Surrogate-model predictions

- silicon, nearest-neighbour pair of one Li atom in an interstitial position and one H atom in an interstitial position: ML-estimated HSE06 binding energy (positive if they attract) (H_i(-1) + Li_i(+1) → H_i–Li_i(0)) 1.09 eV